| formula | theory | remark | modulus of elasticity in tension [GPa] |
|---|---|---|---|
| amorphous Ge0.07Sb0.13Te0.55Se0.25 | ML-r2SCAN+rVV10 | a learned potential made the glass | 19 |